# Learned estimates of DFT results for materials that may not exist

When Zn3Mo2N4 [R-3m] is calculated with ML-r2SCAN, the plasma frequency is 3.07 eV. When Np4Cu3Ru [P4/mmm] is calculated with ML-r2SCAN, the plasma frequency is 2.94 eV.